Machine-learning estimates, not calculations

{"compound": "monoclinic ZrO2", "system": "Ta hopping between interstitial positions, singly positive", "method": "ML-predicted HSE06", "migration barrier [eV]": 2.69}
{"compound": "cuprite Cu2O", "system": "S hopping between interstitial positions, doubly positive", "method": "estimated r2SCAN", "migration barrier [eV]": 0.64}
{"compound": "tetragonal SnO", "system": "La hopping between interstitial positions, triply positive", "method": "estimated HSE06", "migration barrier [eV]": 1.25}
{"compound": "zinc blende ZnTe", "system": "Ge hopping between interstitial positions, net charge 0", "method": "ML-r2SCAN", "migration barrier [eV]": 0.58}
{"compound": "zinc blende GaSb", "system": "Co hopping between interstitial positions, singly positive", "method": "ML-predicted r2SCAN", "migration barrier [eV]": 0.45}
{"compound": "fluorite-type CaF2", "system": "Ca-vacancy-assisted migration of Ca-site Sr, doubly negative", "method": "ML-r2SCAN", "migration barrier [eV]": 2.34}
{"compound": "WS2", "space_group": "P63/mmc", "system": "Cr migration by the interstitial mechanism, bulk 2H, charge +3", "method": "ML-predicted r2SCAN", "migration barrier [eV]": 1.25}
{"compound": "3C-SiC", "system": "C-vacancy-assisted migration of C-site Mg, triply negative", "method": "ML-predicted HSE06", "migration barrier [eV]": 4.72}
{"compound": "InGaAs2", "space_group": "P-4m2", "system": "Se migration by the interstitial mechanism, ordered zinc-blende, charge 0", "method": "estimated r2SCAN", "migration barrier [eV]": 0.62}
{"compound": "zinc blende GaAs", "system": "C hopping between interstitial positions, doubly negative", "method": "ML-HSE06", "migration barrier [eV]": 1.1}
{"compound": "zinc blende ZnS", "system": "Re hopping between interstitial positions, singly positive", "method": "ML-estimated r2SCAN", "migration barrier [eV]": 1.21}
{"compound": "wurtzite AlN", "system": "Te hopping between interstitial positions, singly positive", "method": "ML-predicted r2SCAN", "migration barrier [eV]": 1.41}
{"compound": "orthorhombic NiSi", "system": "Si-vacancy-assisted migration of Si-site Sn", "method": "ML-predicted r2SCAN", "migration barrier [eV]": 1.98}
{"compound": "C", "space_group": "Fd-3m", "system": "B migration by the interstitial mechanism, diamond-cubic, charge +3", "method": "ML-r2SCAN", "migration barrier [eV]": 1.21}
{"compound": "fcc Au", "system": "Au-vacancy-assisted migration of Au-site Nb", "method": "surrogate r2SCAN", "migration barrier [eV]": 1}
{"compound": "corundum Al2O3", "system": "Al-vacancy-assisted migration of Al-site Sb, triply negative", "method": "ML-predicted HSE06", "migration barrier [eV]": 2.63}
{"compound": "rock salt TiC", "system": "C-vacancy-assisted migration of C-site In", "method": "ML-estimated r2SCAN", "migration barrier [eV]": 5.16}
{"compound": "bulk 2H-WSe2", "system": "Lu hopping between interstitial positions, singly positive", "method": "surrogate HSE06", "migration barrier [eV]": 1.62}
{"compound": "zinc blende CdTe", "system": "Ca hopping between interstitial positions, doubly positive", "method": "surrogate r2SCAN", "migration barrier [eV]": 0.92}
{"compound": "rhombohedral LiTaO3", "system": "Bi hopping between interstitial positions, singly positive", "method": "ML-predicted r2SCAN", "migration barrier [eV]": 1.18}
{"compound": "ordered ferroelectric Hf0.5Zr0.5O2", "system": "Y hopping between interstitial positions, triply positive", "method": "estimated r2SCAN", "migration barrier [eV]": 2.39}
{"compound": "diamond-cubic Ge", "system": "Ge-vacancy-assisted migration of Ge-site Se, net charge 0", "method": "ML-estimated r2SCAN", "migration barrier [eV]": 1.45}
{"compound": "MoS2", "space_group": "P63/mmc", "system": "Ru migration by the interstitial mechanism, bulk 2H, charge +1", "method": "estimated r2SCAN", "migration barrier [eV]": 1.14}
{"compound": "zinc blende InP", "system": "Mn hopping between interstitial positions, triply positive", "method": "ML-estimated HSE06", "migration barrier [eV]": 1.1}